Q: What does ML-DFT-r2SCAN give for Au2Pb4Co3 (C2/m)?
A: The estimated band-gap energy is 0.00 eV.

Task: estimate the ML-r²SCAN+rVV10 result for the (102) surface of NbPt3 (Pmmn).
Answer: work function φ 5.10 eV

Task: estimate the ML-r²SCAN+rVV10 with HSE06 band edges result for In(101)/LaInO3(001).
Answer: Schottky barrier height for electrons 1.37 eV

Task: estimate the ML-r²SCAN with HSE06 band edges result for the point defect Bi_i in BiAcO3 (P2_1/c) (Δμ at the growth limit of lowest defect ΔHf) (remark: further charges may be stable).
Answer: defect formation energy at mid-gap 3.39 eV

Q: What does ML-DD-RSH-CAM give for P on Si's site in LiSiPS (Pca21) (remark: further charges may be stable)?
A: The (+1/0) charge transition level above the VBM is 2.55 eV.

Q: What does ML-DFT-r2SCAN give for the neutral point defect V_Ga in Ga4CrGe (P4/mmm) (Ga-rich)?
A: The energy of formation is 0.45 eV.

Q: What does ML-r²SCAN with HSE06 band edges give for the ZrCr2–SiGe(001) interface (remark: this method failed a lab check)?
A: The Schottky barrier height for electrons is 0.52 eV.

Task: estimate the ML-DD-RSH-CAM result for F on Se's site in CdBeSe2 (Pna21) (remark: further charges may be stable).
Answer: (0/−1) charge transition level above the VBM 2.38 eV

Q: What does ML-r²SCAN+rVV10 give for C15H17FN2O2 (P-1)?
A: The conduction-band effective mass is 7.1 mₑ.

Task: estimate the ML-r²SCAN+rVV10 result for Cs2BaSb (P4mm).
Answer: bulk modulus K 10.4 GPa

Q: What does ML-DFT-r2SCAN give for Ti23Ra72NaN24 (Fmm2)?
A: The estimated band-gap energy is 0.00 eV.

Q: What does ML-DFT-r2SCAN give for AgBe2GaSe4 (I-42m) (remark: without LO-TO splitting)?
A: The ω_max(Γ) is 484 1/cm.

Task: estimate the ML-r²SCANh result for Zn4MgO5 (P3m1).
Answer: electronic dielectric constant 3.69

Q: What does ML-DFT-r2SCAN give for FeNiLa3Se7 (C2)?
A: The effective mass of holes is 1.78 mₑ.

Q: What does ML-DFT-r2SCAN give for Rh2PtNa2O6 (C2/m)?
A: The effective mass of holes is 6.1 mₑ.

Q: What does ML-DFT-r2SCAN give for GaAu2Te3 (Cc)?
A: The bulk modulus K is 55 GPa.

Task: estimate the ML-DFT-r2SCAN result for the RuMgSi (0 1 0) surface (Fdd2) (from the bulk band edges).
Answer: ionization energy 4.18 eV

Q: What does ML-r²SCAN+rVV10 give for Al28.3Sr14.6O57.1 glass (remark: a learned potential made the glass)?
A: The Young modulus is 88 GPa.

Q: What does ML-DFT-r2SCAN give for Nb2Ca4O9 (P-6)?
A: The estimated band-gap energy is 4.03 eV.

Task: estimate the ML-DFT-HSE06 result for terbium aluminum borate (R32) (remark: 4f levels left out).
Answer: estimated band-gap energy 7.53 eV

Task: estimate the ML-r²SCAN with hybrid band edges result for amorphous Al0.7Zr0.3O1N0.43 on 4H-SiC (remark: a learned potential made the glass; this method failed a lab check).
Answer: ΔEc (Al0.7Zr0.3O1N0.43 relative to 4H-SiC) 0.40 eV

Task: estimate the ML-r²SCAN+rVV10 result for Pd(001)/polar orthorhombic hafnia-type HfO2(210) (remark: this method failed a lab check).
Answer: interface separation energy 1.52 J/m^2

Task: estimate the ML-r²SCAN+U and HSE06 result for VGaCuF6 (P312).
Answer: electronic dielectric constant 2.44

Task: estimate the ML model of the study of a defect (r²SCAN+rVV10, against HSE06's band edges) result for the point defect Rb_i in Bi3TbS6 (P2_1/m) (remark: further charges may be stable).
Answer: mid-gap defect formation energy in the most favourable chemical-potential limit 2.59 eV

Task: estimate the ML-DFT-r2SCAN result for AlTiTa2C3 (R-3m).
Answer: estimated band-gap energy 0.00 eV

Q: What does ML-DFT-r2SCAN give for Mg7CaC4 (P-3m1) (remark: without LO-TO splitting)?
A: The ω_max(Γ) is 603 1/cm.

Q: What does ML-DFT-HSE06 give for C4H10N2O2 (C2/m)?
A: The estimated band-gap energy is 6.34 eV.

Q: What does ML-r²SCAN with HSE06 band edges give for the YC2–F-terminated diamond(110) interface (remark: this method failed a lab check)?
A: The Schottky barrier height for electrons is 0.79 eV.

Task: estimate the ML model of a learned potential result for gallium-germanium-arsenic-sulfur glass (5 at.% Ga, 12 at.% Ge, 23 at.% As and 60 at.% S).
Answer: density ρ 2.91 g/cc

Task: estimate the ML-DFT-HSE06 result for ReLiNaCl6 (P-31c).
Answer: estimated band-gap energy 3.09 eV

Q: What does ML-HSE06 on a learned potential's paths give for S hopping between interstitial positions in NpNa3S4 (P2/c) (path: the easiest)?
A: The migration barrier is 0.59 eV.

Task: estimate the ML-r²SCAN+rVV10 result for R-3m Sr2NI(10-14) on P-4m2 InGaAs2(112) [zincblende (110)] (remark: this method failed a lab check).
Answer: work of separation per unit area 0.65 J/m^2